{"compound": "B2CoAlO6", "space_group": "R-3", "method": "ML-r²SCAN+U", "remark": "without LO-TO splitting", "highest optical phonon frequency at Γ [cm-1]": 1303}
{"compound": "K₃LiMo₈Br₂₁Cl₇O₈", "space_group": "C2/c, No. 15", "method": "ML-r²SCAN+U+rVV10", "remark": "without LO-TO splitting", "highest optical phonon frequency at Γ [cm-1]": 1015}
{"compound": "CaZn₃Pt₄O₁₂", "space_group": "Im3̄, No. 204", "method": "ML-r2SCAN", "remark": "without LO-TO splitting", "highest optical phonon frequency at Γ [cm-1]": 671}
{"compound": "actinium tribromide (AcBr₃)", "space_group": "P6₃/m, No. 176", "method": "ML-r²SCAN+rVV10", "remark": "without LO-TO splitting", "highest optical phonon frequency at Γ [cm-1]": 153}
{"compound": "CsTaCl₂F₄", "space_group": "P4₂/mcm, No. 132", "method": "ML-r2SCAN", "remark": "without LO-TO splitting", "highest optical phonon frequency at Γ [cm-1]": 664}
{"compound": "NiZnO₂", "space_group": "Pnma, No. 62", "method": "ML-r2SCAN", "remark": "without LO-TO splitting", "highest optical phonon frequency at Γ [cm-1]": 592}
{"compound": "Sr₂InGe₂BrO₇", "space_group": "P1̄, No. 2", "method": "ML-r2SCAN", "remark": "without LO-TO splitting", "highest optical phonon frequency at Γ [cm-1]": 844}
{"compound": "Mg₃MnO₄", "space_group": "Pm3̄m, No. 221", "method": "ML-r²SCAN+U", "remark": "without LO-TO splitting", "highest optical phonon frequency at Γ [cm-1]": 536}
{"compound": "NaIrCdH₆", "space_group": "F4̄3m, No. 216", "method": "ML-r2SCAN", "remark": "without LO-TO splitting", "highest optical phonon frequency at Γ [cm-1]": 2206}
{"compound": "Bi₂Se₂S", "space_group": "R3m, No. 160", "method": "ML-r²SCAN+rVV10", "remark": "without LO-TO splitting", "highest optical phonon frequency at Γ [cm-1]": 232}
{"compound": "TaAg₂SbO₆", "space_group": "Cmcm, No. 63", "method": "ML-r²SCANh", "remark": "without LO-TO splitting", "highest optical phonon frequency at Γ [cm-1]": 891}
{"compound": "SrBe₄O₅", "space_group": "Cmm2, No. 35", "method": "ML-r²SCAN+rVV10", "remark": "without LO-TO splitting", "highest optical phonon frequency at Γ [cm-1]": 1009}